Calculated results with some random noise added

## monoclinic HfO2, Y at a site normally held by Hf and Lu occupying one Hf site side by side
approximate HSE06 results
binding energy (positive if they attract) (Lu_Hf(-1) + Y_Hf(-1) → Lu_Hf–Y_Hf(-2)): 0.09 eV